Output of a DFT surrogate for real and hypothetical materials.

Compound & Space group & System & Method & Energy of formation [eV] \\
\hline
Tl2Sc2Te3 & C2/m & neutral Te-site vacancy (V_Te), Te-rich conditions & ML-r2SCAN & 3.21 \\